Values estimated by a neural network for known or invented materials (not simulated directly).

ML-r²SCAN run on monoclinic MgSb2(AsO4)2(OH)2 [Cm] finished: ΔHf = -1.50 eV/atom
ML-r²SCAN run on RbAlGeO4 [P31c], (10-10) surface, from the bulk band edges finished: ionization potential (IP) = 6.60 eV
ML-r²SCAN run on (1-10)-oriented triclinic Sc3MoN4 surface [P-1] finished: electron work function = 2.42 eV
ML-r²SCAN+rVV10 run on BaLa2ZnO5 [Fdd2] finished: mh* = 1.86 m_0
ML-r²SCAN with HSE06 band edges run on rhombohedral Y2Th2UO10 [R-3m], Y_{Th} (remark: further charges may be stable) finished: (0/-) thermodynamic transition level above the valence band edge = 0.70 eV
ML-r²SCAN+rVV10 run on Pm-3m NiAl(110)/Pm-3m CsPbF3(100) interface, lattice match 2 (remark: this method failed a lab check) finished: separation work = 0.66 J/m2
ML-r²SCAN+rVV10 run on double-layer MnCoTe4 (remark: this method failed a lab check) finished: interfacial work of separation = 0.512 J/m2
ML-r²SCAN+rVV10 with HSE06 band edges run on C2/c Nb2O5(100)/P4/nmm BiOBr(001) finished: VBO (Nb2O5 relative to BiOBr) = -0.61 eV
ML-r²SCAN+rVV10 with HSE06 band edges run on 1L-α-In2Se3 (octahedral In down)/Co(0001) (remark: this method failed a lab check) finished: Schottky barrier height for electrons = -0.31 eV
ML-r²SCAN run on trigonal Ce3UAg4As3Se8 [P-31m] finished: modulus of rigidity (G) = 23.8 GPa
ML-HSE06 run on triclinic SrC4O4·3H2O [P-1], N_{O} (remark: further charges may be stable) finished: (+/0) thermodynamic transition level above the valence band edge = 2.21 eV
ML-HSE06 run on monoclinic InHfIrO6 [P21/m], O_{i} (remark: further charges may be stable) finished: (+/0) thermodynamic transition level above the valence band edge = 0.63 eV